Surrogate-model predictions

{"formula": "Fm-3m Al(110) on Pnma SrTa2O6(100)", "xc": "ML-estimated r²SCAN+rVV10", "remark": "this method failed a lab check: work of separation", "W_sep [J m⁻²]": 1.4}
{"formula": "Hf2Ge (211) (I4/mcm)/TiSb2 (101) (I4/mcm) interface", "xc": "ML-estimated r²SCAN+rVV10", "W_sep [J m⁻²]": 2.6}
{"formula": "P4/mcc NbTe4(100) on Pm-3n V3Si(100)", "xc": "ML-estimated r²SCAN+rVV10", "W_sep [J m⁻²]": 2.4}
{"formula": "ZrW2 (110) (Fd-3m)/IrO2 (101) (P42/mnm) interface", "xc": "ML-estimated r²SCAN+rVV10", "W_sep [J m⁻²]": 5.2}
{"formula": "Ba2ZnN2 (101) (I4/mmm)/ZrO2 (100) (P42/nmc) interface", "xc": "ML-estimated r²SCAN+rVV10", "W_sep [J m⁻²]": 1}
{"formula": "TiIr3 (100) (Pm-3m)/SrZnF4 (001) (I41/a) interface", "xc": "ML-estimated r²SCAN+rVV10", "remark": "this method failed a lab check: work of separation", "W_sep [J m⁻²]": 1.7}
{"formula": "LaRu2 (100) (Fd-3m)/BaAu2P4 (001) (Fddd) interface", "xc": "ML-estimated r²SCAN+rVV10", "remark": "this method failed a lab check: work of separation", "W_sep [J m⁻²]": 2.9}
{"formula": "Pb (100) (Fm-3m)/ZnAl2Se4 (100) (I-4) interface", "xc": "ML-estimated r²SCAN+rVV10", "remark": "this method failed a lab check: work of separation", "W_sep [J m⁻²]": 0.3}